These calculated values have been blurred a little, so none is exact.

For antimony occupying the arsenic site at the boundary between the AlAs layer and the underlying GaAs(001) (1.56·10¹⁴ at./cm²), the segregation energy from bulk GaAs expected from approximate r2SCAN is about 0.04 eV.
When interstitial H at the In0.25Ga0.75N/GaN(0001) interface (0.95·10¹⁴ at./cm²) is treated with approximate r2SCAN, the segregation energy from bulk In0.25Ga0.75N is -0.1 eV.
For Mn in place of Al, Ga or In at the interface of In0.5Al0.5As on In0.5Ga0.5As(001) (1.44×10¹⁴ per cm²), the segregation energy from bulk In0.5Al0.5As at the approximate r2SCAN level of theory is -0.10 eV.
[approximate r2SCAN] The segregation energy from bulk GaAs for antimony occupying the arsenic site at the boundary between the In0.25Ga0.75As layer and the underlying GaAs(001) (0.78·10¹⁴ at./cm²) is about -0.07 eV.
[approximate HSE06] The energy of segregation from the germanium interior to the interface for the GaAs/Ge(110) heterojunction with Zn replacing an interfacial Ge atom (1.46·10¹⁴ at./cm²) is about -0.2 eV.
For a system consisting of Sn substituting for Ge or Si at the Si/Si0.75Ge0.25(001) interface (1.66·10¹⁴ at./cm²) (remark: the alloy is an ordered stand-in), the approximate r2SCAN energy of segregation from the silicon interior to the interface is 0.01 eV.
Note that the approximate HSE06 segregation energy from bulk GaAs for Cu as an interstitial at the interface of GaAs on Ge(110) (1.46×10¹⁴ per cm²) (remark: another sort of site lies lower) is -0.17 eV.
What does approximate HSE06 give for the segregation energy from bulk Si0.5Ge0.5 of Mg replacing Ge or Si at the interface between Si0.5Ge0.5 and the Si(110) substrate (1.19·10¹⁴ at./cm²) (remark: another sort of site lies lower; the alloy is an ordered stand-in)? about 0.04 eV.
The table lists the approximate r2SCAN energy of segregation from the silicon interior to the interface for Be replacing Ge or Si at the interface between Si0.5Ge0.5 and the Si(111) substrate (1.95·10¹⁴ at./cm²) (remark: the alloy is an ordered stand-in) as -0.55 eV.
The entry for Sn replacing Ga or In at the interface of In0.25Ga0.75N grown on GaN(0001) (2.85·10¹⁴ at./cm²) records the approximate r2SCAN segregation energy from bulk In0.25Ga0.75N as about -0.02 eV.
As for N in place of As at the interface of Al0.25Ga0.75As on GaAs(001) (0.78×10¹⁴ per cm²), the segregation energy from bulk GaAs with approximate r2SCAN comes out at about -0.34 eV.
Turning to oxygen occupying the arsenic site at the boundary between the In0.25Ga0.75As layer and the underlying GaAs(001) (1.56·10¹⁴ at./cm²), the approximate HSE06 segregation energy from bulk GaAs amounts to -0.3 eV.
System: substitutional Te on Ge or Si sites at the Ge/Si0.25Ge0.75(001) interface (0.79·10¹⁴ at./cm²) (remark: the alloy is an ordered stand-in); functional: approximate r2SCAN; energy of segregation from the germanium interior to the interface: 0.0 eV.
For reference, the approximate r2SCAN segregation energy from bulk Si0.75Ge0.25 for C replacing Ge or Si at the interface between Si0.75Ge0.25 and the Si(110) substrate (0.6·10¹⁴ at./cm²) (remark: the alloy is an ordered stand-in) is -0.1 eV.
In this work, the segregation energy from bulk Si0.5Ge0.5 for As in place of Ge or Si at the interface of Si0.5Ge0.5 on Ge(001) (1.55×10¹⁴ per cm²) (remark: the alloy is an ordered stand-in) at the approximate r2SCAN level is about 0.14 eV.
